Surrogate-model predictions

Within ML-estimated HSE06, a complex of Cr at an interstitial site and interstitial Mn at nearest-neighbour separation in hexagonal GaN (remark: shallow levels aren't counted) is found to have a transition level above valence band (+3/+2) of 1.03 eV. Within estimated HSE06, a complex of a Ga_Si substitution and Sn replacing a Si atom in 4H-SiC (P63mc) is found to have an energy lowering upon pairing, Ga_Si(0) + Sn_Si(0) → Ga_Si–Sn_Si(0) of 0 eV. Within ML-estimated HSE06, the Ge_Ga-Fe_i complex in beta-Ga2O3 (C2/m) (remark: shallow levels aren't counted) is found to have a +3/+2 level relative to the VBM of 1.73 eV. Interstitial Co next to interstitial O in α-Al2O3 was studied in surrogate HSE06 (remark: shallow levels aren't counted), where its transition level above valence band (-1/-2) equals 7.47 eV.